Estimates from a network trained on simulations for known or invented materials

At the ML-HSE06 on a learned potential's paths level, La vacancy (V_La) diffusion in triclinic Ac3La2GdO9 [P-1] (ion charge: 3, path: the easiest) shows an E_mig of 2.4 eV.
At the ML-r²SCAN+rVV10 on a learned potential's paths level, Se vacancy (V_Se) diffusion in hexagonal PaSe2 [P6_3/mmc] (ion charge: -2, path: the easiest) shows an E_mig of 1.0 eV.
According to ML-r²SCAN on a learned potential's paths, S vacancy (V_S) diffusion in hexagonal MgS (magnesium monosulfide) [P6_3mc] (ion charge: -2, path: the easiest) has an E_mig of 1.3 eV.
According to ML-HSE06 on a learned potential's paths, Cu diffusing interstitially in orthorhombic TlCuSe4 [Pna2_1] (ion charge: 1, path: the easiest) has an E_mig of 0.3 eV.
At the ML-r²SCAN on a learned potential's paths level, Ti vacancy (V_Ti) diffusion in tetragonal Ba3TiO5 [P4/ncc] (ion charge: 2, path: the easiest) shows an E_mig of 2.3 eV.
According to ML-r²SCAN on a learned potential's paths, Zr diffusing interstitially in cubic Zr11Te4 [Fm-3m] (path: the easiest) has an E_mig of 0.9 eV.
According to ML-r²SCAN on a learned potential's paths, Zn vacancy (V_Zn) diffusion in triclinic Zn2SbN3 (zinc antimony nitride) [P1] (ion charge: 3, path: the easiest) has an E_mig of 1.5 eV.
At the ML-r²SCAN on a learned potential's paths level, Se migration by the vacancy mechanism in BeSe [F-43m] (charge: -2, path: the easiest) shows an E_mig of 2.4 eV.
At the ML-r²SCAN on a learned potential's paths level, N migration by the interstitial mechanism in Ca2Hf2N3 [C2/m] (path: the easiest) shows an E_mig of 1.2 eV.
According to ML-r²SCAN+rVV10 on a learned potential's paths, Te migration by the interstitial mechanism in BiAuHfTe4 [Pna21] (path: the easiest) has an E_mig of 0.3 eV.
At the ML-r²SCAN on a learned potential's paths level, O diffusing interstitially in tetragonal TeGeO4 [I-4m2] (path: the easiest) shows an E_mig of 0.9 eV.
According to ML-r²SCAN on a learned potential's paths, N vacancy (V_N) diffusion in orthorhombic Sc7Ta8Cr3N20 [Aea2] (path: the easiest) has an E_mig of 2.8 eV.
At the ML-r²SCAN on a learned potential's paths level, F migration by the vacancy mechanism in Li2(BF4)F [C2/c] (charge: -1, path: the easiest) shows an E_mig of 0.2 eV.
At the ML-r²SCAN on a learned potential's paths level, B migration by the vacancy mechanism in TaB [Cmcm] (path: the easiest) shows an E_mig of 1.6 eV.
At the ML-r²SCAN on a learned potential's paths level, O vacancy (V_O) diffusion in triclinic CuTaO3 [P-1] (ion charge: -2, path: the easiest) shows an E_mig of 0.9 eV.
At the ML-r²SCAN on a learned potential's paths level, Rh vacancy (V_Rh) diffusion in rhombohedral Nb7Rh6 [R-3m] (path: the easiest) shows an E_mig of 1.8 eV.
According to ML-r²SCAN on a learned potential's paths, Ba diffusing interstitially in monoclinic Ba2Pt2Al [C2/c] (path: the easiest) has an E_mig of 0.3 eV.
At the ML-r²SCAN on a learned potential's paths level, Ru vacancy (V_Ru) diffusion in hexagonal Y2Ru3Ir [P6_3/mmc] (path: the easiest) shows an E_mig of 1.8 eV.
At the ML-r²SCAN on a learned potential's paths level, O vacancy (V_O) diffusion in bobierrite (Mg3(PO4)2·8H2O) (ion charge: -2, path: the easiest) shows an E_mig of 1.1 eV.
At the ML-HSE06 on a learned potential's paths level, Sn vacancy (V_Sn) diffusion in orthorhombic SnTi2O6 [Pbcn] (ion charge: 2, path: the easiest) shows an E_mig of 2.1 eV.
According to ML-r²SCAN on a learned potential's paths, B vacancy (V_B) diffusion in tetragonal Rh4Sr3B2 [P4/mmm] (path: the easiest) has an E_mig of 2.3 eV.
According to ML-r²SCAN on a learned potential's paths, O vacancy (V_O) diffusion in tetragonal SiO2 (silicon(IV) oxide) [P4_2/mnm] (ion charge: -2, path: the easiest) has an E_mig of 2.2 eV.
At the ML-r²SCAN on a learned potential's paths level, Ca vacancy (V_Ca) diffusion in monoclinic CaAl2O4 (calcium monoaluminate) [P2_1/m] (ion charge: 2, path: the easiest) shows an E_mig of 1.4 eV.
According to ML-r²SCAN on a learned potential's paths, Ge migration by the vacancy mechanism in La5YGe4 [Cc] (path: the easiest) has an E_mig of 1.6 eV.
At the ML-HSE06 on a learned potential's paths level, S vacancy (V_S) diffusion in rhombohedral Ga3AlS6 [R-3] (ion charge: -2, path: the easiest) shows an E_mig of 1.2 eV.
At the ML-HSE06 on a learned potential's paths level, Mn vacancy (V_Mn) diffusion in rhombohedral Mn4TeS3 [R3m] (ion charge: 2, path: the easiest) shows an E_mig of 0.7 eV.
At the ML-HSE06 on a learned potential's paths level, Mg vacancy (V_Mg) diffusion in orthorhombic Mg2ZnPBr7F4 [Imma] (ion charge: 2, path: the easiest) shows an E_mig of 0.9 eV.
At the ML-r²SCAN on a learned potential's paths level, Mg migration by the vacancy mechanism in Mg2Sn3O8 [C2/m] (charge: 3, path: the easiest) shows an E_mig of 1.4 eV.
According to ML-HSE06 on a learned potential's paths, Co vacancy (V_Co) diffusion in monoclinic Cu3CoAl2O6 [C2/m] (ion charge: 2, path: the easiest) has an E_mig of 2.1 eV.
According to ML-r²SCAN on a learned potential's paths, Ag diffusing interstitially in monoclinic Ag2MgGeSe2S2 [C2] (ion charge: 2, path: the easiest) has an E_mig of 0.2 eV.
According to ML-r²SCAN on a learned potential's paths, O diffusing interstitially in tetragonal Gd2IrO5 [P4/ncc] (path: the easiest) has an E_mig of 0.8 eV.
According to ML-r²SCAN on a learned potential's paths, Mg migration by the vacancy mechanism in Sr2MgWO6 [P21/c] (charge: 2, path: the easiest) has an E_mig of 3.6 eV.